amorphous Cu60Ge21Si19 oxide by ML-r²SCAN (remark: a learned potential made the glass) => static dielectric constant 9.0
amorphous P63Zn26W11 oxide by ML-r²SCAN (remark: a learned potential made the glass) => static dielectric constant 6.58